Machine-learning estimates, not calculations

## alpha-GaN, Li on Ga's site next to interstitial Co
estimated HSE06 results
binding energy for Li_Ga(0) + Co_i(+2) → Li_Ga–Co_i(+2): 2.86 eV

## monoclinic HfO2, Ca on Hf's site next to P on O's site
surrogate HSE06 results
remark: shallow levels aren't counted
E_C − ε(+1/-1): 2.73 eV

## monoclinic ZrO2 in P21/c, Si_Zr substitution beside substitutional barium on the zirconium sublattice
surrogate HSE06 results
binding energy with the Fermi level at the host's own trapped hole's level: 0.96 eV

## 3C-SiC, carbon vacancy next to a Ni_i interstitial
ML-estimated HSE06 results
remark: shallow levels aren't counted
transition level above valence band (+2/+1): 1.23 eV

## α-quartz SiO2, nearest-neighbour configuration of I occupying one O site and Cd at a site normally held by Si
ML-predicted HSE06 results
remark: shallow levels aren't counted
+3/+2 thermodynamic level (from VBM): 0.65 eV

## sapphire (Al2O3), Be at an Al site next to a N atom at an interstitial site
estimated HSE06 results
binding energy for E_F pinned at the conduction band's bottom: -0.2 eV